Rough figures, taken from calculations and perturbed at random

Si-I, complex of the hydrogen interstitial and a nitrogen substitutional (H_i–N_Si) by approximate HSE06 hybrid DFT -> binding energy (positive means attraction) for N_Si⁻ + H_i⁺ ⇌ (N_Si-H_i)⁰ 2.17 eV
bixbyite In2O3 [Ia-3, No. 206], complex of a vacant indium site and indium-site titanium (VIn–TiIn) by approximate HSE06 hybrid DFT (remark: the host may rearrange around Ti_In–v_In(+2); the host may rearrange around v_In(+1)) -> binding energy (positive means attraction) for Ti_In⁺ + Va_In⁺ ⇌ (Ti_In-Va_In)²⁺ 0.2 eV
zincblende AsGa [F-43m, No. 216], complex of gallium-site zinc and gallium-site boron (ZnGa–BGa) by approximate HSE06 hybrid DFT -> binding energy (positive means attraction) for Fermi level at the conduction band minimum -0.07 eV
o-HfO2 [Pca21, No. 29], complex of hafnium-site scandium and hafnium-site magnesium (ScHf–MgHf) by approximate HSE06 hybrid DFT (remark: the host may rearrange around Mg_Hf–Sc_Hf(+1); the host may rearrange around Mg_Hf(+1); the host may rearrange around Sc_Hf(+1)) -> binding energy (positive means attraction) for Fermi level at the host's own trapped hole's level 0.72 eV
2H-AlN, complex of the hydrogen interstitial and a vacant aluminum site (H_i–Va_Al) by approximate HSE06 hybrid DFT (remark: v_Al can rearrange into a lower defect) -> binding energy (positive means attraction) for Fermi level at the conduction band minimum 0.03 eV
cubic diamond (C), sulfur–vacancy pair (VC–SC) by approximate HSE06 hybrid DFT -> binding energy (positive means attraction) for S_C⁺ + Va_C⁻ ⇌ (S_C-Va_C)⁰ 8.9 eV
β-N4Si3, complex of a silicon-on-nitrogen antisite defect and silicon-site boron (SiN–BSi) by approximate HSE06 hybrid DFT (remark: B_Si–Si_N(-2) can rearrange into a lower defect; B_Si–Si_N can rearrange into a lower defect) -> binding energy (positive means attraction) for Fermi level at the conduction band minimum 0.41 eV
MgO [Fm-3m, No. 225], complex of magnesium-site titanium and magnesium-site boron (TiMg–BMg) by approximate HSE06 hybrid DFT (remark: B_Mg–Ti_Mg can rearrange into a lower defect) -> binding energy (positive means attraction) for B_Mg⁻ + Ti_Mg⁰ ⇌ (B_Mg-Ti_Mg)⁻ 0.48 eV
HfO4Zr [Pc, No. 7], complex of the hydrogen interstitial and hafnium-site silicon (H_i–Si_Hf), ordered alloy phase by approximate HSE06 hybrid DFT -> binding energy (positive means attraction) for Fermi level at the host's own trapped hole's level 0.1 eV
alpha-OSn [P4/nmm, No. 129], complex of oxygen-site nitrogen and oxygen-site nitrogen (NO–NO) by approximate HSE06 hybrid DFT -> binding energy (positive means attraction) for N_O⁻ + N_O⁻ ⇌ (N_O-N_O)²⁻ -0.8 eV
hexagonal GeO2, complex of germanium-site hafnium and germanium-site hafnium (HfGe–HfGe) by approximate HSE06 hybrid DFT -> binding energy (positive means attraction) for neutral defects -0.19 eV
antiferrodistortive O3SrTi, complex of titanium-site magnesium and strontium-site lanthanum (MgTi–LaSr) by approximate HSE06 hybrid DFT (remark: sensitive to the host's soft mode; the perfect host can distort, which the reference lacks; the host may rearrange around La_Sr–Mg_Ti(+1); the host may rearrange around Mg_Ti(0)) -> binding energy (positive means attraction) for Fermi level at the host's own trapped hole's level 0.09 eV